# Estimates from a network trained on simulations for known or invented materials (not first-principles results)

- monoclinic Y<sub>3</sub>Zr<sub>3</sub>Pb<sub>2</sub>O<sub>14</sub> [C2/c, monoclinic]: ML-r²SCAN gap slope with pressure 1 meV/GPa
- tetragonal LaFeZn<sub>3</sub> [I4mm, tetragonal]: ML-r²SCAN reflectance (550 nm) 58 %
- monoclinic SrH<sub>4</sub>VP<sub>2</sub>Te<sub>7</sub> [P2<sub>1</sub>/c, monoclinic]: ML-r2SCAN+U shifted to the HSE06 gap refractive index at long wavelengths 2.8
- Li5InS4 [Pmmn], at 300 K: ML-r2SCAN+rVV10 median speed (heat carriers) 2.5 km/s